{"compound": "In0.3125Ga0.6875As0.75Sb0.25/InAs0.375P0.625, coherently strained to (001)-oriented InP", "method": "ML-HSE06+SOC", "remark": "this method failed a lab check", "E_v(In0.3125Ga0.6875As0.75Sb0.25) - E_v(InAs0.375P0.625) [eV]": 0.5}
{"compound": "ZnS0.75Se0.25/GaAs0.8125P0.1875 on GaAs(001)", "method": "ML-HSE06+SOC", "remark": "this method failed a lab check", "E_v(ZnS0.75Se0.25) - E_v(GaAs0.8125P0.1875) [eV]": -1.1}